{"formula": "ordered WSe₀.₅S₁.₅", "sg": "P6̄m2", "xc": "ML-r2SCAN+rVV10 and r2SCAN", "size of hydrostatic d [pC/N]": 0.0}
{"formula": "ordered Ba₀.₅Sr₀.₅NiF₄", "sg": "C2", "xc": "ML-r2SCAN meta-GGA", "largest clamped film e31f [C/m²]": 0.6}
{"formula": "V₂NiGe₃Sb₂P", "sg": "Pmm2", "xc": "ML-r2SCAN+rVV10", "Young's modulus [GPa]": 197}
{"formula": "Ti2Zn4Ir5Pd", "sg": "R-3m", "xc": "ML-r2SCAN meta-GGA", "resistivity times mean free path along worst axis [×10⁻¹⁶ Ω m²]": 24}
{"formula": "NiAuAl2", "sg": "P4/mmm", "xc": "ML-r2SCAN meta-GGA", "Poisson ratio": 0.36}
{"formula": "K₃Na₆Si₂Au₃O₁₀", "sg": "P1̄", "xc": "ML-r2SCAN meta-GGA", "distance to the next valence band [eV]": 0.01}
{"formula": "Sn₂PdIr₆", "sg": "C2/m", "xc": "ML-r2SCAN meta-GGA", "states at Fermi level with spin-orbit coupling [per eV per atom]": 0.6}
{"formula": "ScNb₃C₈", "sg": "P6/mmm", "xc": "ML-r2SCAN meta-GGA", "permittivity at 633 nm (ε2)": 14}